At the ML-r2SCAN level, Ca3P2S8 (space group C2/c) shows a shear modulus of 12.4 GPa.
At the ML-r2SCAN level, SrLi8Nb7C16 (space group P-1) shows a shear modulus of 89 GPa.
At the ML-r2SCAN+rVV10 level, Cd4Sb2O (space group I4/mmm) shows a shear modulus of 20.9 GPa.
At the ML-r2SCAN+U+rVV10 level, VN2O7 (space group P1) shows a shear modulus of 11.8 GPa.